## Pb$_{0.5}$Ca$_{0.5}$SnO$_{3}$/SrTi$_{0.5}$Sn$_{0.5}$O$_{3}$ heterostructure, strained to CaZrO$_{3}$ (001)
an ML model of a dielectric-dependent hybrid+SOC results
remark: this method failed a lab check
hole barrier from the first layer into the second: 0.98 eV

## LaYO3 (space group Pnma)
ML-DFT (r2SCAN) results
mean linear thermal expansion at 300 K: 7.8 ppm/K

## 3C-SiC (001)–YB$_{12}$ interface
ML-DFT (r2SCAN) results
interface energy: 2.07 J/m²

## NiV$_{3}$Te$_{8}$ (space group P1)
ML-r2SCAN+U results
shear modulus: 15.4 GPa